# Learned estimates of DFT results for real and hypothetical materials

ML-r2SCAN+U+rVV10 run on TiP2O7 (Pa-3) finished: static dielectric constant κ = 13.9
ML-r2SCAN and r2SCAN+rVV10 run on CsSbS6 (#115) finished: static dielectric constant κ = 8.8
ML-DFT-r2SCAN run on CoNi2TeO6 (#146) finished: static dielectric constant κ = 10.8
ML-r2SCAN and r2SCAN+rVV10 run on Mg2TeSeS2 (Cc) finished: static dielectric constant κ = 13.9
ML-DFT-r2SCAN run on Bi2GdO4I (#62) finished: static dielectric constant κ = 25.7
ML-r2SCAN and r2SCAN+rVV10 run on MgCaOTe (#186) finished: static dielectric constant κ = 11.1
ML-r2SCAN+U and HSE06 run on Li4CrSnO6 (C2) finished: static dielectric constant κ = 19.2
ML-r2SCAN and r2SCAN+rVV10 run on HfOF2 (Pca21) finished: static dielectric constant κ = 12.9